Approximate values: calculated results with some random noise added.

The approximate HSE06 functional places the (2−/−) CTL above the VBM for Hf on Al's site next to Mg on Al's site in theta-Al2O3 (C2/m) at 6.07 eV.
Approximate r2SCAN+rVV10 with HSE06 band edges predicts the barrier height for electrons going from the bottom layer to the top layer for monolayer CdBr2 stacked on monolayer YOI to be about -0.96 eV.
Using approximate HSE06, we find that the barrier to migration in the [0 1 0] direction for diffusion of interstitial molybdenum in β-Ga2O3 (+2 charge state, unpaired electrons: 2) (remark: In r2SCAN a form with the displaced host atom further from the guest, or the host further rearranged, lies up to 0.3 eV below the lowest compact form) is 1.5 eV.
Using approximate r2SCAN+rVV10 with HSE06 band edges, we find that the barrier height for electrons going from the substrate to the film for R-3m RbSmSe2(10-14) on Pnma BaCu2Se2(001) (remark: 4f levels left out) is -0.03 eV.
What does approximate r2SCAN+rVV10 with HSE06 band edges give for the barrier height for electrons going from the bottom layer to the top layer of monolayer MoTeS stacked on monolayer HfSeS? about 0.05 eV.
The approximate HSE06 (−/0) CTL below the CBM for Be on B's site next to Be on B's site in cubic BAs (F-43m) is 1.82 eV.
The approximate r2SCAN data give the 3D migration barrier for diffusion of interstitial tantalum in bixbyite Sc2O3 (+5 charge state) (remark: r2SCAN's barrier changed by -0.33 eV from the smaller supercell to the larger, so it may not be converged in the cell's size) as 3.44 eV.
Density functional theory with approximate HSE06 puts the E_bind (neutral defects, isolated defects minus complex) for Al_{Zr}-Al_{Hf} in HfZrO4 (Pc, alloy in an ordered configuration) (remark: the host may rearrange around Al_Hf–Al_Zr(0)) at 1.24 eV.
Entry for Y_{Hf}-Lu_{Hf} in monoclinic HfO2 (P2_1/c) (remark: the host may rearrange around Lu_Hf–Y_Hf(+1); the host may rearrange around Y_Hf(+1)): approximate PBE0 E_bind (Lu_{Hf}^0 + Y_{Hf}^+ → (Lu_{Hf}-Y_{Hf})^+, isolated defects minus complex) = 1.17 eV.
